A fitted model's guesses (not calculations)

compound; functional; remark; unrelaxed work of separation [J/m²]
a-HfO2 covered by Nb3Co, with 7 O/nm² at the interface; ML-r2SCAN meta-GGA; a learned potential made the glass; 3.02
a-HfO2 covered by MgNb; ML-r2SCAN meta-GGA; a learned potential made the glass; 1.93
a-Al2O3 covered by Ca; ML-r2SCAN meta-GGA; a learned potential made the glass; 2.82
a-Al2O3 covered by IrRe; ML-r2SCAN meta-GGA; a learned potential made the glass; 1.79